Machine-learning estimates, not calculations

monoclinic HfO2 (space group P21/c), Li on Hf's site next to interstitial O; ML-estimated DFT-HSE06 (remark: shallow levels aren't counted); (3-/5-) defect level above the top of the valence band: 3.23 eV